Estimates, from a fitted model

For each compound: ML-estimated modulus of rigidity [GPa]; ML-estimated melting point [kelvin]; ML-estimated θ_D [K]
Nb0.95Hf0.05B2 220 3334 832
Al1 N1 O1 Ti3 110 2168 633
Ba2AlCuH9 22 904 327
H2 O2 Sr1 20 1016 337
B6As0.3P0.7 (R-3m) 190 2374 1124
SmGaO3 (Pnma) 90 2017 517
Al0.8Co6.32W0.616Mo0.264 100 1495 457
LaCdClO2 34 1646 293
Al1 Nd1 Ni4 58 1522 373
Cu2 La2 Mg2 Y3 18 943 208
Ge0.75P0.25C 150 1745 724
O7 Se2 Zn3 25 963 317
Na0.8Ir0.2 5.9 621 155
Cd1 Mn1 30 1168 241
dichromium carbide (Cr2C) 140 1942 662
Ni4Sb11Sn 41 982 251
Dy0.2Ho0.8 26 1563 182
Ag31 Ru9 40 1204 234
Ba0.42Pd4Sb5.96Ge6.04 38 905 260
Ba0.92Co4Sb10.5Sn1.5 53 1139 277
Ba0.92Zr4Bi5.8Sn6.2 35 1300 207
LuGa0.7Pt0.3 47 1715 243
Ba6 Hf1 O8 41 2112 300
Mn1.9AlNi0.1B2 (Cmmm, no. 65) 100 1662 647
Cd2 Ta1 53 1345 243
Zn0.98Pt0.02 42 750 334
Cd2Sn2Sb3As 19 748 199
In0.53Ga0.47P0.01Sn0.99 17 405 170
Cu1 Ge2 39 744 321
O6 Ru1 V1 W1 90 1651 489
NbSb 70 1944 341
Al1 C1 Zn3 68 1204 419